rhombohedral Ba₂O₁₀PtRuSr₂ (#166); ML-r2SCAN; predicted band gap 0.0 eV
monoclinic Al₃Nb₃Pt₂Ta₁₂ (#11); ML-r²SCAN+rVV10; predicted band gap 0.0 eV